Formula	Symmetry	System	Theory	Remark	Result
hexagonal Cu$_{2}$SbTe	P-6m2	-	ML-r2SCAN+D4	-	estimated band gap 0.00 eV
CuPd(110) bonded to SnO(001)	-	-	ML-r2SCAN+rVV10 with HSE06 band edges	-	electron barrier -0.18 eV
crystalline NbZrC$_{2}$ on top of a-HfSiO$_{4}$	-	-	ML-r²SCAN	a learned potential made the glass; this method failed a lab check	effective work function 4.28 eV
Sb$_{46}$Te$_{12}$Se$_{42}$ glass (at.%)	-	-	an ML model of a learned potential	-	density 5.49 g/cm³
tetragonal Ba$_{2}$NpO$_{2}$N$_{2}$	I4/mmm	-	ML-HSE06	-	electronic permittivity 6.19
junction between Ba$_{x}$Pb$_{1-x}$TiO$_{3}$ (x = 0.5) and NaSbO$_{3}$ grown on SrTiO$_{3}$(001)	-	-	an ML model of a dielectric-dependent hybrid+SOC	this method failed a lab check	electron barrier from the first layer into the second -0.98 eV
SrIrTi(PO4)3	R3	-	ML-r2SCAN+U	-	estimated band gap 1.34 eV
CsSrMg2V3Cl14	C2	-	ML-HSE06	-	estimated band gap 1.72 eV
tetragonal TeOBr$_{4}$ (1 1 0)	I4	-	ML-r2SCAN+rVV10	-	ionization potential 7.06 eV
TiS2	P-3m1	neutral Ti vacancy, Ti-rich	ML-r2SCAN+rVV10	-	formation energy 6.61 eV
monoclinic Zn$_{3}$TeS$_{2}$	Cc	fluorine substitutional on zinc (FZn)	ML-HSE06	further charges may be stable	transition level above valence band (0/-1) 0.68 eV
CsIn2Sb2	Immm	-	ML-r2SCAN+rVV10	-	bulk modulus 22.8 GPa